| Compound | Space group | Case | Method | Remark | Result |
|---|---|---|---|---|---|
| Li₈B₃Pd₂₁Pt | P-1 | Li–Pd exchange defect, charge: 0 | ML-r2SCAN | - | ΔE for site exchange of a nearby atom pair 0.13 eV |
| In₀.₁₂₅Ga₀.₈₇₅As₀.₄₃₇₅Sb₀.₅₆₂₅/Al₀.₈₇₅Ga₀.₁₂₅As₀.₂₅Sb₀.₇₅, strained to GaAs (110) | - | - | ML-HSE06 + SOC | this method failed a lab check | valence band offset ΔEv (positive if lower in Al₀.₈₇₅Ga₀.₁₂₅As₀.₂₅Sb₀.₇₅) 0.23 eV |
| ZnInNS | R3m | (11-20) facet, from the bulk band edges | ML-HSE06 | - | ionization potential 5.93 eV |
| Zn₄SeTe₃ | R3m | tellurium-on-selenium antisite, under the most favorable growth conditions for the defect | ML-r2SCAN with HSE06 band edges | further charges may be stable | defect formation energy at mid-gap -0.11 eV |
| Ga₈SbAs₇ | Pmm2 | - | ML-r2SCANh | without LO-TO splitting | highest Γ-point phonon frequency 273 1/cm |
| Ni₃Ir/zirconia, interfacial oxygen 4.5 nm⁻² | - | - | ML-r2SCAN | a learned potential made the glass; this method failed a lab check | effective work function (EWF) 5.09 eV |
| VGe4Fe4 | Fmmm | - | ML-r2SCAN | - | unscreened plasma frequency 2.19 eV |
| ML hafnium disulfide/osmium(0001) interface | - | - | ML-r2SCAN+rVV10 | - | ideal work of separation (unrelaxed) 1.40 J/m2 |
| Sc₃Zn₂Rh | P4/mmm | - | ML-r2SCAN | - | shear modulus μ 51 GPa |
| CsZnMnF₆ | Imma | - | ML-r2SCAN+U and HSE06 | - | ε∞ 2.33 |
| KRh(NO3)4 | P21/c | - | ML-r2SCAN | without LO-TO splitting | highest Γ-point phonon frequency 1554 1/cm |
| sodium(110)–lithium niobate (11−20) (lithium niobate structure) interface | - | - | ML-r2SCAN+rVV10 with HSE06 band edges | - | ΦBn 0.30 eV |
| Y₆Sn₅ | P4/nmm | (110) facet | ML-RPBE | - | Ead of N using RPBE -1.69 eV |
| LaAu₄In | F-43m | - | ML-PBEsol + SOC | - | bulk resistivity at room temperature 71 μΩ·cm |
| amorphous Sn63In24Al9Zn4 oxide | - | - | ML-r2SCAN | a learned potential made the glass | low-frequency dielectric constant 14.6 |
| Ge₂PSeN | P2₁ | absolute temperature 300 K | ML-r2SCAN | - | isotopically pure κph 14.3 W m⁻¹ K⁻¹ |
| BaMg₂P₂(0001)/magnesium fluoride (110) junction | - | - | ML-r2SCAN+rVV10 with HSE06 band edges | - | valence band offset ΔEv (positive if lower in MgF₂) 6.55 eV |
| amorphous SiO₂/HfO₂ stack with an oxide layer whose cations are 75% beryllium and 25% lutetium | - | - | ML-r2SCAN | a learned potential made the glass; this method failed a lab check; the HfO2 is largely crystalline | ΔVth -0.034 V |
| CoZnPF | P2₁/c | - | ML-r2SCAN+rVV10 | without LO-TO splitting | highest Γ-point phonon frequency 468 1/cm |
| RuAl(110) on YF3(001) (β-YF3 structure) | - | - | ML-r2SCAN+rVV10 | this method failed a lab check | ideal work of separation 0.74 J/m2 |
| Mn2Au8Ga | P-6m2 | - | ML-r2SCAN | - | compression modulus 132 GPa |
| ScCoRu2 | P4/mmm | - | ML-r2SCAN | - | predicted band-gap energy 0.00 eV |
| zinc silicon nitride (ZnSiN₂) | Pna2₁ | nitrogen-site carbon | ML-HSE06 | further charges may be stable | transition level ε(0/1-) measured from the VBM 1.66 eV |
| Cu₂TiO₄ | I4₁/amd | - | ML-r2SCAN | without LO-TO splitting | highest Γ-point phonon frequency 790 1/cm |